Estimates, from a fitted model

# ML-estimated highest phonon frequency ω_max [cm⁻¹]; ML-estimated formation energy [eV/atom]; ML-estimated thermal conductivity [W/(m K)]; ML-estimated Debye temperature [K]
W2Y2SrO10 is 875, -3.08, 2.65, 380
Nd0.02Ni0.98S is 348, -0.54, 12.3, 380
Cu0.982Cr2.006Er0.0038Y0.0002O4 (Fd-3m) is 660, -1.97, 7.1, 510
C6S2Br4 is 1483, 0.17, 2.33, 160
V2EuLaO8 is 907, -3.14, 3.76, 380
Cu4Y3Ge4 is 252, -0.65, 24.2, 370
Sc3N4 is 789, -1.71, 9.4, 690
Ru0.2Cr1.8O3 is 695, -2.22, 9.7, 630
BiTbB2O6 is 1224, -2.64, 1.92, 390
CrGe2 is 268, -0.04, 3.87, 470
Ca2Na0.3K0.7IO6 is 752, -2.05, 1.82, 430
Ga1.89Fe0.11O3 is 766, -2.20, 8.2, 560
Ce0.3O4Sm0.7V is 892, -3.16, 4.57, 400
NdFe0.98Ba0.02AsO is 453, -1.93, 3.76, 320
CaSe0.08O0.92 is 377, -3.22, 10.7, 580
AlBr3O9 is 915, -0.51, 2.34, 290
F7HNa3OV is 1393, -2.71, 1.34, 340
Cu7Na4P6O24 is 1172, -1.99, 3.09, 430
S6Y is 531, -0.84, 2.93, 220
AlIO is 885, -2.20, 4.02, 240
Hg0.93Cd0.07Te is 146, -0.18, 1.06, 140
LaSb2N2 is 571, -0.60, 9.9, 260
GaLuI is 242, -1.06, 2.60, 170
NbGa(PbO3)2 is 790, -2.06, 1.56, 330